Machine-learning estimates, not calculations

Formula	Method	Remark	Ideal work of separation [J/m²]
Ti3SiC2 (0001) [P6_3/mmc] covered by Tb (10-10) [P6_3/mmc]	ML-r2SCAN+rVV10	-	3.63
P63/mmc Zn(0001) on P63/mmc Ti3Al(0001)	ML-r2SCAN+rVV10	-	2.72
Hg3S2Cl2 (100) [I2_13] covered by TaB2 (10-12) [P6/mmm]	ML-r2SCAN+rVV10	this method failed a lab check: work of separation	2.26
BaSe (100) [Fm-3m] covered by CaTi2O4 (001) [Cmcm]	ML-r2SCAN+rVV10	this method failed a lab check: work of separation	1.17
Li3Sb (110) [Fm-3m] covered by KPrTe2 (10-14) [R-3m]	ML-r2SCAN+rVV10	-	0.61
Pb (111) on a RuO2 (100) substrate	ML-r2SCAN+rVV10	this method has passed no lab check, and failed one on pairs that react	1.09
K2O (110) [Fm-3m] covered by Cu2SnTe3 (121) [Imm2]	ML-r2SCAN+rVV10	this method failed a lab check: work of separation	1.15
La2BiO2 (103) [I4/mmm] covered by Zr5Al3C (10-11) [P6_3/mcm]	ML-r2SCAN+rVV10	-	1.87
P-421c Pd4Se(100) on Pm-3m VIr3(110)	ML-r2SCAN+rVV10	-	4.46
P-3m1 Co2AlSi2(01-11) on Pm-3m TbMg(100)	ML-r2SCAN+rVV10	-	3.05
ZrN (100) [Fm-3m] covered by YPo (100) [Fm-3m]	ML-r2SCAN+rVV10	-	1.19
Fm-3m ThSe(100) on P42/mnm V8N(100)	ML-r2SCAN+rVV10	-	2.53
InGa3N4 (010) [Cm] [wurtzite (11-20)] covered by Ti2O3 (01-12) [R-3c]	ML-r2SCAN+rVV10	this method failed a lab check: work of separation	2.67
Cu(111) on CoSi(001) (FeSi structure)	ML-r2SCAN+rVV10	this method has passed no lab check, and failed one on pairs that react	3.27
Ca (110) [Fm-3m] covered by Mo3Ge (110) [Pm-3n]	ML-r2SCAN+rVV10	-	2.45
Fm-3m PtSn2(111) on Fd-3m LaNi2(111)	ML-r2SCAN+rVV10	-	1.94